At the ML-r2SCAN level, BaPd2Rh3 (P6/mmm) shows an RMS Fermi velocity of 4.15 ×10⁵ m/s.

According to ML-r2SCAN, La3RuIr2Nb3 (Amm2, no. 38) has an RMS Fermi velocity of 3.30 ×10⁵ m/s.

According to ML-r2SCAN, Y4Ru2La5 (P2/m, no. 10) has an RMS Fermi velocity of 2.27 ×10⁵ m/s.

At the ML-r2SCAN level, BaRu2BP (I4mm) shows an RMS Fermi velocity of 4.32 ×10⁵ m/s.

According to ML-r2SCAN, Ni2Zn3In (P6/mmm, no. 191) has an RMS Fermi velocity of 6.75 ×10⁵ m/s.

According to ML-r2SCAN, ScTaGa (P4/nmm, no. 129) has an RMS Fermi velocity of 5.15 ×10⁵ m/s.

At the ML-r2SCAN level, Mg4RhPt (C2/m) shows an RMS Fermi velocity of 8.2 ×10⁵ m/s.

According to ML-r2SCAN, CoNi12Cu3 (P4/mmm, no. 123) has an RMS Fermi velocity of 3.88 ×10⁵ m/s.

At the ML-r2SCAN level, Mn2RhB (C2/c, no. 15) shows an RMS Fermi velocity of 2.20 ×10⁵ m/s.

According to ML-r2SCAN+rVV10, La2PtAs (Cmcm, no. 63) has an RMS Fermi velocity of 3.91 ×10⁵ m/s.

According to ML-r2SCAN, Sr2AgSn3 (Pmm2, no. 25) has an RMS Fermi velocity of 5.65 ×10⁵ m/s.

At the ML-r2SCAN level, HfNbMoTi (F-43m, no. 216) shows an RMS Fermi velocity of 4.66 ×10⁵ m/s.

At the ML-r2SCAN level, W5IrPt4 (Pmmm, no. 47) shows an RMS Fermi velocity of 6.15 ×10⁵ m/s.

At the ML-r2SCAN level, NiAs-type NiPo shows an RMS Fermi velocity of 6.43 ×10⁵ m/s.

According to ML-r2SCAN, Ca2LaPt3Ga4 (P-4m2, no. 115) has an RMS Fermi velocity of 4.78 ×10⁵ m/s.

At the ML-r2SCAN level, Ti3Mn2Cu9Si3As7 (R3m, no. 160) shows an RMS Fermi velocity of 2.99 ×10⁵ m/s.